amorphous SiO2/HfO2 with an oxide layer of Tl, at 3.6×10¹⁴ cations/cm²
functional: ML-r²SCAN
remark: a learned potential made the glass; this method failed a lab check; the HfO2 is largely crystalline
ΔVth: -1.157 V

amorphous SiO₂–HfO₂ dielectric stack incorporating an interlayer of thallium oxide
functional: ML-r²SCAN
remark: a learned potential made the glass; this method failed a lab check; the HfO2 is largely crystalline
ΔVth: -1.157 V

amorphous SiO₂/HfO₂ interface modified by an oxide layer of 75 at.% Ra and 25 at.% Al on a cation basis
functional: ML-r²SCAN
remark: a learned potential made the glass; this method failed a lab check; the HfO2 is largely crystalline
ΔVth: -0.882 V

amorphous SiO2/HfO2 with an oxide layer of 75% Pa and 25% P
functional: ML-r²SCAN
remark: a learned potential made the glass; this method failed a lab check; the HfO2 is largely crystalline
ΔVth: -0.322 V

amorphous SiO₂/HfO₂ interface modified by an oxide layer of 75 at.% Mg and 25 at.% Zr on a cation basis
functional: ML-r²SCAN
remark: a learned potential made the glass; this method failed a lab check; the HfO2 is largely crystalline
ΔVth: -0.279 V

amorphous SiO₂/HfO₂ with a mixed-oxide dipole layer (50% Ba, 50% Lu, 10.9×10¹⁴ cations/cm²)
functional: ML-r²SCAN
remark: a learned potential made the glass; this method failed a lab check; the HfO2 is largely crystalline
ΔVth: -0.869 V

amorphous SiO₂/HfO₂ interface modified by an oxide layer of 50 at.% In and 50 at.% Ti on a cation basis
functional: ML-r²SCAN
remark: a learned potential made the glass; this method failed a lab check; the HfO2 is largely crystalline
ΔVth: -0.092 V

amorphous SiO2/HfO2 with an oxide layer of 50% La and 50% Pa
functional: ML-r²SCAN
remark: a learned potential made the glass; this method failed a lab check; the HfO2 is largely crystalline
ΔVth: -0.347 V

amorphous SiO2/HfO2 with an oxide layer of 50% Al and 50% Y
functional: ML-r²SCAN
remark: a learned potential made the glass; this method failed a lab check; the HfO2 is largely crystalline
ΔVth: -0.171 V

amorphous SiO2/HfO2 with an oxide layer of 50% C and 50% Gd
functional: ML-r²SCAN
remark: a learned potential made the glass; this method failed a lab check; the HfO2 is largely crystalline
ΔVth: -0.480 V

amorphous SiO2/HfO2 with an oxide layer of 75% La and 25% Be
functional: ML-r²SCAN
remark: a learned potential made the glass; this method failed a lab check; the HfO2 is largely crystalline
ΔVth: -0.515 V

amorphous SiO2/HfO2 with an oxide layer of Ta, at 3.6×10¹⁴ cations/cm²
functional: ML-r²SCAN
remark: a learned potential made the glass; this method failed a lab check; the HfO2 is largely crystalline
ΔVth: -0.220 V